ML estimates for materials that may not exist (not first-principles results).

We ran ML-r2SCAN+rVV10 on K2Na2TeCl6 (C2/m) and found that its formation energy with SOC is -1.66 eV atom⁻¹.